ML-r2SCAN predicts that Y2N2Zn (Immm) has a Young modulus of 207 GPa.

ML-r2SCAN predicts that CoGaGe (Pnma) has a Young modulus of 157 GPa.

ML-r2SCAN predicts that PtPd2Sn6 (P-3m1) has a Young modulus of 70 GPa.

ML-r2SCAN predicts that LaCuBC (P4/nmm) has a Young modulus of 154 GPa.

ML-r2SCAN gives CaLaPdZn intermetallic (Amm2) a Young modulus of 44.4 GPa.

ML-r2SCAN predicts that Zn2Co2NiAl intermetallic (P-3m1) has a Young modulus of 215 GPa.

ML-r2SCAN predicts that chromium molybdenum oxide (CrMoO2) (R-3m) has a Young modulus of 209 GPa.

ML-r2SCAN+rVV10 gives Bi1 Ga1 K1 Rb1 S4 (Cm) a Young modulus of 33.2 GPa.